Properties predicted by machine learning for possibly hypothetical materials (not first-principles results).

Mn2NbS6 (P-31m) was studied in ML-r²SCAN+rVV10 (remark: without LO-TO splitting), where its ω_max(Γ) equals 368 cm-1.
Pd2Ge on AlGaAs2(001) was studied in ML-DFT (r2SCAN), where its specific interface energy γi equals 0.90 J/m2.
Within ML-DFT (r2SCAN), a (1 0 0)-oriented PtAlNi surface (P21/m) is found to have a work function of 4.67 eV.
Within ML-DFT (r2SCAN), LiAl2NbW2N6 (Cmcm) is found to have a shear modulus G of 221 GPa.